Ba₂CdCu₃As₄ (No. 115) by ML-r2SCAN => imaginary dielectric function ε_2 (interband only) at 1 eV 6.3